Approximate values from a learned model for real and hypothetical materials:

ML-HSE06 run on titanium tin chloride TiSnCl6 in R3 finished: estimated band gap = 2.21 eV
ML-HSEsol run on Dy15PO24 in R3 (remark: 4f levels left out) finished: estimated band gap = 4.09 eV
ML-HSE06 run on CaBi(BF4)F6 in P21/c finished: estimated band gap = 5.14 eV
ML-G0W0 with spin-orbit coupling run on Cs8TeSe3 in I4/mmm finished: estimated band gap = 3.26 eV
ML-HSE06 run on lithium lead iodide (LiPbI3) in R-3 finished: estimated band gap = 3.38 eV
ML-HSE06 run on sodium nickel oxide Na3Ni4O8 in C2/m finished: estimated band gap = 1.91 eV
ML-HSE06 run on ErPd3Zn2 in P63/mmc (remark: 4f levels left out) finished: estimated band gap = 0.00 eV
ML-GW (G₀W₀@r2SCAN) run on barium diselenide (BaSe2) in C2/m finished: estimated band gap = 2.06 eV
ML-DD-RSH-CAM with spin-orbit coupling run on Ca3ScAlSiS8 in P21/c finished: estimated band gap = 4.20 eV
ML-HSE06 run on sodium cadmium aluminum fluoride NaCdAlF6 in Pnma finished: estimated band gap = 7.17 eV
ML-HSE06 run on tin magnesium oxide SnMg15O16 in P3m1 finished: estimated band gap = 2.31 eV
ML-HSE06 run on La5O8 in C2/m finished: estimated band gap = 1.76 eV
ML-HSE06 run on Ag2TiHf4O11·2H2O in P4212 finished: estimated band gap = 4.24 eV
ML-HSE06 run on radium thorium oxide RaTh15O31 in P1 finished: estimated band gap = 5.39 eV
ML-HSE06 run on Na2Nb2SeTe3 in P3m1 finished: estimated band gap = 0.85 eV
ML-G0W0 with spin-orbit coupling run on potassium zinc nitride KZnN in C2/m finished: estimated band gap = 1.56 eV